# Approximate values from a learned model for materials that may not exist

* MgI2 [P-3m1, no. 164]: ML-r²SCAN+rVV10 isotopically pure average lattice thermal conductivity at 300 K (r2SCAN, BTE) 2.71 W/mK